Estimated by a model fitted to DFT

polar orthorhombic HfO2 [Pca21, No. 29], complex formed by Hf-site Sc and a Mn interstitial (Sc(Hf)–Mn(i))
functional: ML-predicted HSE06
remark: shallow levels aren't counted
donor level (+/0) above E_v: 3.07 eV